Q: What does ML-r2SCAN give for Zr2OsPtSb2 (space group No. 115)?
A: The r2SCAN Eg w/o SOC is 1.29 eV.

Task: estimate the ML-r2SCAN result for SrPtBi3 (space group No. 107).
Answer: lowest unscreened intraband plasma energy over electric-field directions 3.07 eV

Q: What does ML-r2SCAN+rVV10 shifted to the HSE06 gap give for Fr6ZrAg6Sn2Se12 (space group No. 1)?
A: The E_onset (direct absorption, α = 1/μm) is 2.40 eV.

Task: estimate the ML-r2SCAN+rVV10 result for PbCd2Br6 (space group No. 162).
Answer: in-plane (ab) electron effective mass 0.49 m₀

Task: estimate the ML-r2SCAN+rVV10 shifted to the HSE06 gap result for K2LuGaBr6 (space group No. 146).
Answer: refractive index perpendicular to the c axis at 589 nm 1.92

Task: estimate the ML-r2SCAN+U result for Ir2Co(SO4)2(TaO3)2 (space group No. 26).
Answer: highest lattice vibrational frequency 1216 cm^-1

Q: What does ML-r2SCAN give for CaMgGa4Zn2 (space group No. 166)?
A: The reflectance at the dip is 67.9 %.

Task: estimate the ML-r2SCAN result for LaCaSn3 (space group Cmcm).
Answer: imaginary part of the interband dielectric function at 3 eV 14.5

Q: What does ML-r2SCAN give for SrBa4Mg (space group P21/m)?
A: The volume is 51.6 Å3/atom.

Q: What does ML-r2SCAN give for the (010) surface plane of copper molybdate (CuMoO4) (space group No. 13) (from the bulk band edges)?
A: The EA is 5.69 eV.

Q: What does ML-r2SCAN+U give for SrNi3V2O8(OH)2 (space group No. 166)?
A: The Ranganathan–Ostoja-Starzewski anisotropy index is 0.184.

Q: What does ML-r2SCAN+rVV10 shifted to the HSE06 gap give for C18H38N4O7 (space group C2)?
A: The predicted onset–gap separation (E_onset − E_gap) is 0.096 eV.

Task: estimate the ML-r2SCAN shifted to the HSE06 gap result for MgSnTiO5 (space group C2/c).
Answer: direct optical absorption coefficient α at λ = 589 nm 0.0 per μm

Task: estimate the ML-r2SCAN result for Fr2NiO2 (space group No. 71).
Answer: r2SCAN Eg w/o SOC 1.63 eV

Task: estimate the ML-r2SCAN+rVV10 shifted to the HSE06 gap result for Y3SCl7 (space group No. 156).
Answer: long-wavelength refractive index 1.84

Q: What does ML-r2SCAN give for Sn6V2S (space group No. 12)?
A: The lightness in the CIE L*a*b* color space is 81.1.

Task: estimate the ML-r2SCAN+U result for Eu2PtSi2O7 (space group P-421m) (at 300 K).
Answer: κL along c 1.48 W m-1 K-1

Q: What does ML-r2SCAN give for VRuRhPt (space group Pmmm)?
A: The lowest unscreened intraband plasma energy over electric-field directions is 5.30 eV.

Q: What does ML-r2SCAN+rVV10 give for Ca6AlBi3SbAs3 (space group P-1)?
A: The predicted lowest direct energy gap with spin–orbit effects is 0.75 eV.

Q: What does ML-r2SCAN give for CsZnO2 (space group No. 12)?
A: The strongest IR peak position is 478 cm^-1.

Q: What does ML-r2SCAN give for Ta2FeVSn2 (space group No. 122)?
A: The predicted lowest direct energy gap with spin–orbit effects is 0.51 eV.

Q: What does ML-r2SCAN give for LaEuNi2P2 (space group No. 164)?
A: The imaginary part of the interband dielectric function at 5 eV is 7.70.

Q: What does ML-r2SCAN+rVV10 shifted to the HSE06 gap give for ordered Rb0.5Na0.5Br (space group No. 166)?
A: The Abbe number is 37.0.

Task: estimate the ML-r2SCAN result for Mn2Pt5Al (space group No. 65).
Answer: imaginary part of the interband dielectric function at 1 eV 31.9

Task: estimate the ML-r2SCAN+rVV10 and HSE06 result for NbSeBr (space group No. 160).
Answer: piezoelectric voltage constant g33 maximized over crystal orientation 27 mV m/N

Task: estimate the ML-r2SCAN+rVV10 result for I-42m Ag2BaGeS4(001) on F-43m SiC(110).
Answer: potential step due to the interface dipole -0.58 eV

Q: What does ML-r2SCAN give for NiCu5Zn2 (space group No. 55)?
A: The imaginary part of the interband dielectric function at 1.5 eV is 17.9.

Q: What does ML-r2SCAN give for Ni12GaGe3 (space group No. 123)?
A: The spin polarization of the density of states at the Fermi level is -68 %.

Q: What does ML-r2SCAN give for TaRuNiSn (space group No. 47)?
A: The stiffness coefficient c11 is 279 GPa.

Q: What does ML-r2SCAN+rVV10 give for C10H16BeN6NiO2 (space group No. 15)?
A: The stiffness coefficient c44 is 6.7 GPa.

Task: estimate the ML-r2SCAN result for CaTlON (space group No. 29) (at 300 K).
Answer: 4ph percentage of the scattering rate of heat-carrying modes 5.73

Task: estimate the ML-r2SCAN result for Y2MnSn (space group No. 11).
Answer: imaginary part of the interband dielectric function at 3 eV 9.1